# Surrogate-model predictions for materials that may not exist (not simulated directly)

With ML-r2SCAN+rVV10, we obtain for amorphous Hf54Al19Zr19Fe8 oxide (remark: a learned potential made the glass) a ρ of 7.49 g/cm³.

Calculations on Cu$_{2}$RhPd [R3m, no. 160] with ML-DFT-r2SCAN yield a predicted energy band gap of 0.00 eV.

With ML-HSE06 + spin-orbit coupling, we obtain for the Si$_{1-x}$Ge$_{x}$ (x = 0.46875)/germanium interface grown on Sn(001) (remark: this method failed a lab check) a valence band lineup (Si$_{0.53125}$Ge$_{0.46875}$ measured from Ge) of -0.24 eV.

Calculations on a-Ge$_{0.69}$Nb$_{0.23}$Zn$_{0.08}$O$_{x}$ with ML-DFT-r2SCAN (remark: a learned potential made the glass) yield a static relative permittivity of 8.7.

Calculations on Re$_{3}$MoZr$_{2}$ [P6$_{3}$/mmc, no. 194] with ML-DFT-r2SCAN yield a rigidity modulus of 63 GPa.

With ML-DFT-r2SCAN, we obtain for a neutral vacancy on the beryllium sublattice in Be$_{2}$SiO$_{4}$ (beryllium silicate) [P$\bar{4}$2m, no. 111] (Be-rich) a defect formation energy of 9.75 eV.

Calculations on SnIn$_{4}$Sr [Pmma, no. 51] with ML-DFT-r2SCAN yield a plasma frequency ω$_{p}$ of 4.85 eV.

Calculations on an ErMg(110)/AlGaN$_{2}$(100) [wurtzite (11-20)] Schottky contact with ML-r2SCAN+rVV10 with HSE06 band edges (remark: this method failed a lab check; 4f levels left out) yield an electron Schottky barrier of 1.83 eV.

Calculations on a tin(110)/strontium sulfide (100) Schottky contact with ML-r2SCAN+rVV10 with HSE06 band edges (remark: this method failed a lab check) yield an electron Schottky barrier of 1.54 eV.

Calculations on amorphous Zn56Ga44 oxide with ML-DFT-r2SCAN (remark: a learned potential made the glass) yield a static relative permittivity of 12.0.

With ML-r2SCAN+U, we obtain for a (331) slab of CoF$_{2}$ (cobalt fluoride) [Fm$\bar{3}$m, no. 225] (from the bulk band edges) an IP of 7.18 eV.

Calculations on the β-AlIn$_{x}$Ga$_{1-x}$O$_{3}$ (x = 0.25)/β-Ga$_{2}$O$_{3}$ interface grown on β-Al$_{1.25}$Ga$_{0.75}$O$_{3}$(010) with an ML model of a dielectric-dependent hybrid + spin-orbit coupling (remark: this method failed a lab check) yield a conduction band lineup (β-Ga$_{2}$O$_{3}$ measured from β-AlIn$_{0.25}$Ga$_{0.75}$O$_{3}$) of -0.62 eV.

With ML-r2SCAN with HSE06's shift, we obtain for amorphous silicon tantalum oxynitride (Si$_{0.79}$Ta$_{0.21}$O$_{1.164}$N$_{0.627}$) (remark: a learned potential made the glass; this method failed a lab check) a predicted Tauc gap of 3.83 eV.

With ML-r2SCAN+rVV10, we obtain for a-Si$_{0.57}$Nb$_{0.34}$Mg$_{0.09}$O$_{x}$ (remark: a learned potential made the glass) a ρ of 3.05 g/cm³.

With ML-DFT-r2SCAN, we obtain for an amorphous SiO$_{2}$–HfO$_{2}$ dielectric stack incorporating a layer of Cs–Zr–O with cation fractions of 50% Cs and 50% Zr (remark: a learned potential made the glass; this method failed a lab check; the HfO2 is largely crystalline) a threshold-voltage change (ΔV$_{TH}$) of -1.140 V.

Calculations on samarium substituting for manganese in C$_{8}$H$_{2}$Mn$_{2}$O$_{6}$ [R$\bar{3}$, no. 148] (in the growth that favours it most) with ML-r2SCAN with HSE06 band edges (remark: further charges may be stable) yield a formation energy with the Fermi level at midgap of 2.72 eV.

With ML-r2SCAN, quasi-harmonic to first order, we obtain for MgP$_{2}$O$_{6}$ (magnesium metaphosphate) [P$\bar{3}$1m, no. 162] a direction-averaged linear expansion coefficient α$_{L}$(300 K) computed with the r2SCAN functional of 7.0 10⁻⁶/K.

Calculations on WV$_{2}$Te(101) [P4$_{2}$/mmc, no. 131] with ML-DFT-r2SCAN yield an electron work function of 3.95 eV.

With ML-r2SCAN+rVV10 with HSE06 band edges, we obtain for the KHoS$_{2}$(0001)/Ag$_{3}$PSe$_{4}$(010) heterointerface (remark: 4f levels left out) a valence band lineup (KHoS$_{2}$ measured from Ag$_{3}$PSe$_{4}$) of 1.21 eV.

With an ML model of the study of a defect (r2SCAN+rVV10, against HSE06's band edges), we obtain for an interstitial zinc atom in MgCaSrP$_{2}$ [Cmc2$_{1}$, no. 36] (remark: further charges may be stable) a defect formation energy at mid-gap under the most favorable growth conditions of 1.38 eV.

With ML-DFT-HSE06, we obtain for neodymium substituting for calcium in CaB$_{2}$Se$_{4}$ [Cc, no. 9] (remark: further charges may be stable; 4f levels left out) a transition level ε(0/+) measured from the VBM of 2.19 eV.

With ML-r2SCAN+U, we obtain for InNiRbF$_{6}$ [P$\bar{3}$1c, no. 163] (at 300 K) an isotope-pure lattice thermal conductivity (LTC) of 1.60 W/(m K).

Calculations on the β-Al$_{1.25}$In$_{0.25}$Ga$_{0.5}$O$_{3}$/β-Al$_{1.25}$In$_{0.5}$Ga$_{0.25}$O$_{3}$ interface grown on β-Al$_{0.5}$Ga$_{1.5}$O$_{3}$(001) with an ML model of a dielectric-dependent hybrid + spin-orbit coupling (remark: this method failed a lab check) yield a valence band lineup (β-Al$_{1.25}$In$_{0.25}$Ga$_{0.5}$O$_{3}$ measured from β-Al$_{1.25}$In$_{0.5}$Ga$_{0.25}$O$_{3}$) of -0.16 eV.

Calculations on AlAs0.4375Sb0.5625/In0.6875Ga0.3125As0.125P0.875 on AlP(001) with ML-HSE06 + spin-orbit coupling (remark: this method failed a lab check) yield a valence band lineup (AlAs$_{0.4375}$Sb$_{0.5625}$ measured from In$_{0.6875}$Ga$_{0.3125}$As$_{0.125}$P$_{0.875}$) of 0.63 eV.

With ML-DFT-r2SCAN, we obtain for Mo4Ir5Zn [Pmc21] an incompressibility of 304 GPa.

Calculations on OsRa$_{2}$O$_{6}$(110) [Fm$\bar{3}$m, no. 225] with ML-DFT-r2SCAN yield an IP of 5.62 eV.

With ML-r2SCAN+U, we obtain for Be$_{2}$Nd$_{2}$O$_{5}$(30$\bar{2}$) [C2/c, no. 15] (remark: 4f levels left out) an IP of 5.71 eV.

Calculations on the In$_{x}$Ga$_{1-x}$P (x = 0.0625)/gallium arsenide interface grown on GaAs(001) with ML-HSE06 + spin-orbit coupling (remark: this method failed a lab check) yield a valence band lineup (In$_{0.0625}$Ga$_{0.9375}$P measured from GaAs) of -0.30 eV.

With ML-r2SCAN+rVV10, we obtain for ZnMg$_{3}$Li$_{6}$Si$_{4}$As$_{10}$(021) [Pmmm, no. 47] a surface energy per unit area of 0.67 J m⁻².

With ML-DFT-r2SCAN, we obtain for U3Co2Mg4 [P-6] an E$_{form}$ of 0.04 eV per atom.

Calculations on Ta$_{17}$CrN$_{9}$ [R32, no. 155] with ML-DFT-r2SCAN yield an electron-phonon resistivity at 300 K of 61 μΩ·cm.

Calculations on Ag$_{6}$In$_{7}$Y$_{4}$Ca$_{4}$ [F222, no. 22] with ML-DFT-r2SCAN yield a plasma frequency ω$_{p}$ of 2.69 eV.